formula  symmetry  system  method  remark  result
Hg5Ni3O8  R-3m, #166  interstitial Hg (Hg_i), in the growth that favours it most  ML-r²SCAN with HSE06 band edges  further charges may be stable  defect formation enthalpy with the Fermi energy at midgap 2.39 eV
LaYGe2S6  Fd-3m, #227  S monovacancy (V_S), in the growth that favours it most  ML-r²SCAN+rVV10 with HSE06 band edges  further charges may be stable  defect formation enthalpy with the Fermi energy at midgap 1.40 eV
MgTe  P63/mmc, #194  Mg-site Li (Li_Mg)  an ML model of the study of a defect (r²SCAN+rVV10, against HSE06's band edges)  further charges may be stable  defect formation energy at mid-gap under the most favorable growth conditions 0.03 eV
La2ZnTiO6  P21/c  interstitial H, in the growth that favours it most  ML-r²SCAN with HSE06 band edges  further charges may be stable  defect formation enthalpy with the Fermi energy at midgap 1.02 eV
KScTe2  I41/amd, #141  Sc monovacancy (V_Sc), in the growth that favours it most  ML-r²SCAN with HSE06 band edges  further charges may be stable  defect formation enthalpy with the Fermi energy at midgap 1.03 eV
SrZn2O3  Immm  N on O's site, in the growth that favours it most  ML-r²SCAN with HSE06 band edges  further charges may be stable  defect formation enthalpy with the Fermi energy at midgap 2.21 eV
ZnSnP14  Pnma  Se on P's site, in the growth that favours it most  ML-r²SCAN with HSE06 band edges  further charges may be stable  defect formation enthalpy with the Fermi energy at midgap 0.87 eV
CaSn2O5  P-1  Ca vacancy, in the growth that favours it most  ML-r²SCAN with HSE06 band edges  further charges may be stable  defect formation enthalpy with the Fermi energy at midgap 3.46 eV
Ca2YAgHg2O6  P21/m, #11  Hg-site Li (Li_Hg)  an ML model of the study of a defect (r²SCAN, against HSE06's band edges)  further charges may be stable  defect formation energy at mid-gap under the most favorable growth conditions 0.73 eV
NbRuSb  F-43m, #216  Sb-site Te (Te_Sb), in the growth that favours it most  ML-r²SCAN with HSE06 band edges  further charges may be stable  defect formation enthalpy with the Fermi energy at midgap -0.13 eV
Cd2ZnSe3  Imm2, #44  Se-site F (F_Se), in the growth that favours it most  ML-r²SCAN+rVV10 with HSE06 band edges  further charges may be stable  defect formation enthalpy with the Fermi energy at midgap 0.81 eV
Sr5P8  C2/m, #12  P-site Si (Si_P), in the growth that favours it most  ML-r²SCAN with HSE06 band edges  further charges may be stable  defect formation enthalpy with the Fermi energy at midgap 0.39 eV
La3SnO6  R-3, #148  Pd interstitial (Pd_i)  an ML model of the study of a defect (r²SCAN, against HSE06's band edges, with one trapped carrier's self-interaction removed)  further charges may be stable  defect formation energy at mid-gap under the most favorable growth conditions 1.77 eV
Y2S3  P21/m, #11  Y-site Sr (Sr_Y)  an ML model of the study of a defect (r²SCAN, against HSE06's band edges, with one trapped carrier's self-interaction removed)  further charges may be stable  defect formation energy at mid-gap under the most favorable growth conditions 0.58 eV
GeS2  P3121, #152  S-site N (N_S), in the growth that favours it most  ML-r²SCAN with HSE06 band edges  further charges may be stable  defect formation enthalpy with the Fermi energy at midgap 2.57 eV
BaCa3Ge2  Pmc21  Ge vacancy, in the growth that favours it most  ML-r²SCAN with HSE06 band edges  further charges may be stable  defect formation enthalpy with the Fermi energy at midgap 0.38 eV
ZrSe3  P21/m, #11  Se-site Sb (Sb_Se), in the growth that favours it most  ML-r²SCAN+rVV10 with HSE06 band edges  further charges may be stable  defect formation enthalpy with the Fermi energy at midgap 1.70 eV
AgGdSCl2  Cmcm, #63  Gd-site Sm (Sm_Gd), in the growth that favours it most  ML-r²SCAN with HSE06 band edges  further charges may be stable  defect formation enthalpy with the Fermi energy at midgap 0.28 eV
PtS  P42/m, #84  Cu interstitial (Cu_i)  an ML model of the study of a defect (r²SCAN, against HSE06's band edges)  further charges may be stable  defect formation energy at mid-gap under the most favorable growth conditions 1.15 eV
Li2Pb3PuS6  C2/m, #12  Pu antisite on the S site (Pu_S), in the growth that favours it most  ML-r²SCAN+rVV10 with HSE06 band edges  further charges may be stable  defect formation enthalpy with the Fermi energy at midgap 2.33 eV
Ag3NbS4  P-43m, #215  Ag monovacancy (V_Ag), in the growth that favours it most  ML-r²SCAN+rVV10 with HSE06 band edges  further charges may be stable  defect formation enthalpy with the Fermi energy at midgap 0.25 eV
HgZnS2  Pna21  interstitial S, in the growth that favours it most  ML-r²SCAN+rVV10 with HSE06 band edges  further charges may be stable  defect formation enthalpy with the Fermi energy at midgap 1.58 eV
LiBa2ReN4  P21/m, #11  Li-site Ce (Ce_Li), in the growth that favours it most  ML-r²SCAN with HSE06 band edges  further charges may be stable  defect formation enthalpy with the Fermi energy at midgap 0.20 eV
WO3  Pnma, #62  W-site Mo (Mo_W)  an ML model of the study of a defect (r²SCAN, against HSE06's band edges, with one trapped carrier's self-interaction removed)  further charges may be stable  defect formation energy at mid-gap under the most favorable growth conditions -0.24 eV